cubic CdPdSb in F-43m, no. 216; ML-r2SCAN; estimated band gap 0.00 eV